Estimates, from a fitted model

# ML-estimated lattice constant [nm]; ML-estimated formation enthalpy [eV per atom]; ML-estimated Debye temperature [kelvins]
VFe(SrO$_3$)$_2$ (P4mm) is 0.4507, -2.74, 460
NdNi4Sb12 (Im-3) is 0.938, -0.31, 265
GaP$_9$Pt$_2$ (P6/mmm) is 0.773, -0.49, 433
ordered In$_{0.25}$Al$_{0.75}$BO$_3$ (R32) is 0.740, -2.89, 743
MgC$_2$Cr$_2$(OF)$_6$ (R$\bar{3}$) is 0.5499, -2.29, 404
YAgGe (P6$_3$mc) is 0.6256, -0.69, 337
SiBi (R$\bar{3}$m) is 0.4531, 0.05, 173
Sr$_2$HfPdO$_6$ (I4/m) is 0.6093, -2.71, 443
Fe$_{1.746}$Co$_{0.054}$Ni$_{0.96}$Rh$_{0.24}$P (I$\bar{4}$) is 0.948, -0.44, 406
CsGdO$_2$ (R$\bar{3}$m) is 0.3635, -2.91, 285
CaLaNi (P$\bar{6}$2m) is 0.780, -0.20, 193
CdIr$_2$Se$_4$ (Fd$\bar{3}$m) is 1.100, -0.45, 211
Nb$_{0.14}$Mo$_{0.86}$B$_2$ (P6/mmm) is 0.2999, -0.44, 763
Ba$_{0.77}$Sr$_{1.23}$Mg$_2$Fe$_{12}$O$_{22}$ (R$\bar{3}$m) is 0.5541, -2.04, 507
Nb$_{0.7}$Mn$_{2.3}$ (P6$_3$/mmc) is 0.4948, -0.12, 412
Co2SmC2 (#139) is 0.3607, -0.35, 461
RuY (Pm$\bar{3}$m) is 0.3356, -0.36, 286
Sm$_3$Se$_2$F$_4$ (I4/mmm) is 0.4115, -3.56, 319
Al3Sc0.3Y0.7 (Pm-3m) is 0.4289, -0.48, 493
SbC$_2$N$_2$ (I4/mmm) is 0.769, 0.58, 193
Nb3Ga0.9Sn0.1 (Pm-3n) is 0.5424, -0.21, 279
Mn$_{1.1}$Ni$_{0.9}$Ga (P6$_3$/mmc) is 0.4327, -0.31, 358
Hf$_5$AlIn$_3$ (P6$_3$/mcm) is 0.905, -0.35, 252
Sr$_{0.73}$Pr$_{0.27}$FeO$_{2.988}$ (Pm$\bar{3}$m) is 0.4063, -2.42, 512